CoInF₅(010) surface in P1̄, from the bulk band edges; ML-HSE; IP 8.08 eV